pyrochlore cadmium pyroantimonate was studied in ML-HSE06, on the structure from r²SCAN, where its high-frequency dielectric constant (HSE06) equals 4.0. BaZrO3(110) [Pm-3m] with a TaIr3(110) [Pm-3m] overlayer was studied in ML-r²SCAN+rVV10 (remark: this method failed a lab check), where its work per unit area to separate the interface into two free surfaces equals 2.4 J/m2.